Formula  Symmetry  Method  Formation energy [eV/atom]
Ti16Si27N20O3  P422  ML-DFT-r2SCAN  -1.27
LaZnInS3 (lanthanum zinc indium sulfide)  #62  ML-DFT-HSE06  -1.34
Ce6Zr5Fe5Co6Ge2  P21/c  ML-DFT-r2SCAN  -0.20
Ba3Hf3ZnCu51Ag3  #42  ML-DFT-r2SCAN  -0.02
BaCa4Rh2 intermetallic  #46  ML-DFT-r2SCAN  -0.24
Mg6Ni3Mo4S20  C2  ML-r2SCAN+rVV10  -0.92
BaCdAs2O7  #2  ML-DFT-r2SCAN  -1.88
Hf7WGa4N4 (hafnium tungsten gallium nitride)  #186  ML-DFT-r2SCAN  -1.13